ML-r2SCAN meta-GGA predicts that Sr6Ag5Sn in Cmmm has a colour CIELAB (L*) of 74.9.
ML-r2SCAN meta-GGA predicts that Ti3Ga3GeSi2 in R-3m has a colour CIELAB (L*) of 77.2.
ML-r2SCAN meta-GGA gives Ca2Sm8Mg2In3Sn in P1 a colour CIELAB (L*) of 78.4.
ML-r2SCAN meta-GGA gives Hf2Nb3Ge4 in Pnma a colour CIELAB (L*) of 75.3.
ML-r2SCAN meta-GGA gives Hf3Mn2Al in P1 a colour CIELAB (L*) of 78.7.
ML-r2SCAN meta-GGA gives Ni7GaAs2Te2 in I4/mmm a colour CIELAB (L*) of 84.4.
ML-r2SCAN meta-GGA gives OY2Rh9 in R-3m a colour CIELAB (L*) of 85.1.
ML-r2SCAN meta-GGA gives BaYAl5Cu5 in Pmmm a colour CIELAB (L*) of 79.1.
ML-r2SCAN meta-GGA gives Mn8Si3B in I4/mcm a colour CIELAB (L*) of 77.0.
ML-r2SCAN meta-GGA gives YLaIn17 in R3m a colour CIELAB (L*) of 91.2.
ML-r2SCAN meta-GGA predicts that CaZr4Zn5 in P4/mmm has a colour CIELAB (L*) of 78.7.
ML-r2SCAN meta-GGA predicts that Hf2ReIn in P4/mmm has a colour CIELAB (L*) of 77.0.
ML-r2SCAN meta-GGA predicts that HfPt7Zn2Bi2 in I4/mmm has a colour CIELAB (L*) of 81.7.
ML-r2SCAN meta-GGA gives W3Zn2N in P4_132 a colour CIELAB (L*) of 78.7.
ML-r2SCAN meta-GGA predicts that VW4Mn3 in Immm has a colour CIELAB (L*) of 80.5.
ML-r2SCAN meta-GGA gives Pd3CuAs in P2_1/m a colour CIELAB (L*) of 79.5.